Machine-learning estimates, not calculations

Crystal & Method & Remark & Ideal work of separation [J/m^2] \\
\hline
P63/mmc NbSe2(0001) on Fm-3m Cs2PtCl6(111) & estimated r²SCAN+rVV10 & this method failed a lab check: work of separation & 0.25 \\
P4/mbm Ta$_3$B$_2$(100)/R$\bar{3}$m SrNiF$_6$(11$\bar{2}$0) interface & estimated r²SCAN+rVV10 & this method failed a lab check: work of separation & 4.67 \\
F$\bar{4}$3m CdTe(111)B/Imm2 SrSi$_6$N$_8$(010) interface & estimated r²SCAN+rVV10 & - & 0.7 \\
Cmcm HfGe2(010) on I4/mmm TaNi2(001) & estimated r²SCAN+rVV10 & - & 3.66 \\
Al3Sc(111) on TiO2(101) (rutile structure) & estimated r²SCAN+rVV10 & this method failed a lab check: a work of adhesion's change between two substrates & 1.74 \\
I$\bar{4}$2m V$_3$S(110)/Im$\bar{3}$m Nb(111) interface & estimated r²SCAN+rVV10 & - & 3.7 \\
Cmcm HfSi$_2$(010)/I$\bar{4}$ Cu$_2$ZnGeTe$_4$(001) interface & estimated r²SCAN+rVV10 & this method failed a lab check: work of separation & 2.1 \\
Fm$\bar{3}$m Ca(100)/I4/mmm NbPd$_3$(112) interface & estimated r²SCAN+rVV10 & - & 2.28 \\
Cmcm V$_2$B$_3$(010)/P6$_3$/mmc Zr$_2$InN(0001) interface & estimated r²SCAN+rVV10 & - & 4.58 \\
P6$_3$/mcm Nb$_5$N$_6$(0001)/Pm$\bar{3}$m VIr$_3$(111) interface & estimated r²SCAN+rVV10 & - & 2.86 \\
Fm$\bar{3}$m K$_2$SnCl$_6$(110)/P4$_2$/mnm RuIn$_3$(101) interface & estimated r²SCAN+rVV10 & - & 0.9 \\
Pm$\bar{3}$n Nb$_3$Au(100)/I$\bar{4}$2m Cu$_2$CdGeSe$_4$(001) interface & estimated r²SCAN+rVV10 & this method failed a lab check: work of separation & 2.42 \\